Formula  Symmetry  Method  Result
Y2CdTe4  R-3m  ML-r²SCAN+rVV10  mean linear CTE at room temperature 10.9 ×10⁻⁶ K⁻¹
Y₄VSb₄  #1  ML-r²SCAN, quasi-harmonic to first order  r²SCAN orientation-averaged coefficient of linear thermal expansion at room temperature 10.6 ×10⁻⁶ K⁻¹
W₃Sn  #194  ML-r²SCAN, quasi-harmonic to first order  r²SCAN orientation-averaged coefficient of linear thermal expansion at room temperature 6.5 ×10⁻⁶ K⁻¹
MgSr₂BeO₄  #121  ML-r²SCAN, quasi-harmonic to first order  r²SCAN orientation-averaged coefficient of linear thermal expansion at room temperature 11.2 ×10⁻⁶ K⁻¹
CdAlPO  #160  ML-r²SCAN, quasi-harmonic to first order  r²SCAN orientation-averaged coefficient of linear thermal expansion at room temperature 4.8 ×10⁻⁶ K⁻¹
Ti₂Al₄C₅  #166  ML-r2SCAN  mean linear CTE at room temperature 6.8 ×10⁻⁶ K⁻¹
Cu₃IS₄  #108  ML-r2SCAN  mean linear CTE at room temperature 14.1 ×10⁻⁶ K⁻¹
Ba2OsO3P  Cmcm  ML-r²SCAN, quasi-harmonic to first order  r²SCAN orientation-averaged coefficient of linear thermal expansion at room temperature 9.8 ×10⁻⁶ K⁻¹
ordered Cs₀.₅Na₀.₅MgAs  #99  ML-r²SCAN+rVV10, quasi-harmonic to first order  r²SCAN orientation-averaged coefficient of linear thermal expansion at room temperature 20.9 ×10⁻⁶ K⁻¹
LiAu4MnGe6  P-42m  ML-r²SCAN, quasi-harmonic to first order  r²SCAN orientation-averaged coefficient of linear thermal expansion at room temperature 17.2 ×10⁻⁶ K⁻¹
C₉H₁₂N₂O₃  #2  ML-r²SCAN, quasi-harmonic to first order  r²SCAN orientation-averaged coefficient of linear thermal expansion at room temperature 22.5 ×10⁻⁶ K⁻¹
Cs₂Li₃AlO₄  #4  ML-r²SCAN, quasi-harmonic to first order  r²SCAN orientation-averaged coefficient of linear thermal expansion at room temperature 19.5 ×10⁻⁶ K⁻¹
BaMgF₄  #36  ML-r²SCAN, quasi-harmonic to first order  r²SCAN orientation-averaged coefficient of linear thermal expansion at room temperature 18.4 ×10⁻⁶ K⁻¹
Ti₂Mn₃Co  #212  ML-r²SCAN, quasi-harmonic to first order  r²SCAN orientation-averaged coefficient of linear thermal expansion at room temperature 10.0 ×10⁻⁶ K⁻¹
Tc2Sn3Ge3Ir2O20  P212121  ML-r²SCAN, quasi-harmonic to first order  r²SCAN orientation-averaged coefficient of linear thermal expansion at room temperature 4.1 ×10⁻⁶ K⁻¹
LaSc17Ag3Pd3  P4/mmm  ML-r²SCAN, quasi-harmonic to first order  r²SCAN orientation-averaged coefficient of linear thermal expansion at room temperature 10.9 ×10⁻⁶ K⁻¹